C$_{12}$H$_{12}$BiBr$_3$Rh$_2$ [P-1]; ML-r2SCAN shifted to the HSE06 gap+SOC; birefringence at long wavelengths: 0.22
PSeBr [P21/c]; ML-r2SCAN shifted to the HSE06 gap+SOC; birefringence at long wavelengths: 0.4
cupric chromate [C2/m]; ML-r2SCAN+rVV10 shifted to the HSE06 gap; birefringence at long wavelengths: 0.25
B$_2$SrPdO$_6$ [P2$_1$/c]; ML-r2SCAN shifted to the HSE06 gap; birefringence at long wavelengths: 0.21
Bi$_2$Sr$_4$RbP [P4/mmm]; ML-r2SCAN+rVV10 shifted to the HSE06 gap; birefringence at long wavelengths: 0.07
Zn$_2$V$_{16}$Sr$_3$O$_{32}$ [P6$_3$mc]; ML-r2SCAN+U shifted to the HSE06 gap; birefringence at long wavelengths: 0.25
NaAsSeS$_2$ [P1]; ML-r2SCAN shifted to the HSE06 gap; birefringence at long wavelengths: 0.4
Ag7TaS6 [Cm]; ML-r2SCAN shifted to the HSE06 gap; birefringence at long wavelengths: 0.07
Ba$_2$Sc$_6$Ti$_9$TeRu$_4$O$_{24}$ [Amm2]; ML-r2SCAN shifted to the HSE06 gap; birefringence at long wavelengths: 0.4
SrZnOS [Cmc21]; ML-r2SCAN shifted to the HSE06 gap; birefringence at long wavelengths: 0.10
SrZnC$_2$S$_4$ [Cmcm]; ML-r2SCAN shifted to the HSE06 gap; birefringence at long wavelengths: 0.4
Sb$_4$Se$_3$S$_3$ [P2$_1$/m]; ML-r2SCAN+rVV10 shifted to the HSE06 gap; birefringence at long wavelengths: 0.6
VRb$_2$O$_3$F [I4mm]; ML-r2SCAN shifted to the HSE06 gap; birefringence at long wavelengths: 0.15
RhCuAg$_2$F$_6$ [P2$_1$/c]; ML-r2SCAN shifted to the HSE06 gap; birefringence at long wavelengths: 0.11
HgAg$_2$K$_2$Cl$_6$ [C2/m]; ML-r2SCAN+rVV10 shifted to the HSE06 gap; birefringence at long wavelengths: 0.08
LiNO3 [R3c]; ML-r2SCAN shifted to the HSE06 gap; birefringence at long wavelengths: 0.3
WCr2Si6 [C222]; ML-r2SCAN shifted to the HSE06 gap; birefringence at long wavelengths: 0.3
Mn$_2$CuF$_6$ [P4$_2$/mnm]; ML-r2SCAN+U shifted to the HSE06 gap; birefringence at long wavelengths: 0.03
Cs2BrCl5 [P21/m]; ML-r2SCAN+rVV10 shifted to the HSE06 gap; birefringence at long wavelengths: 0.6
SnGa$_5$La$_3$O$_{14}$ [P321]; ML-r2SCAN shifted to the HSE06 gap; birefringence at long wavelengths: 0.021
Bi$_3$In$_2$Y$_9$Li$_{14}$Se$_4$O$_{24}$ [P-1]; ML-r2SCAN shifted to the HSE06 gap+SOC; birefringence at long wavelengths: 0.10
ScGeF$_5$ [Immm]; ML-r2SCAN shifted to the HSE06 gap; birefringence at long wavelengths: 0.05
Cr$_3$Mn$_3$Si$_2$O$_{16}$ [P1]; ML-r2SCAN+U shifted to the HSE06 gap; birefringence at long wavelengths: 0.25
C$_{10}$H$_{10}$Cl$_4$I$_2$N$_2$O$_2$U [C2/m]; ML-r2SCAN+rVV10 shifted to the HSE06 gap; birefringence at long wavelengths: 0.3